Calculated results with some random noise added

HfO2 (space group Pca21), 0 state of interstitial Pd atoms, polar orthorhombic; approximate r2SCAN; migration enthalpy (along [0 0 1]): 1.33 eV
4H-SiC, Be_Si-Sc_Si complex; approximate HSE06 (remark: Be_Si–Sc_Si can rearrange into a lower defect); transition level above valence band (-1/-2): 1.4 eV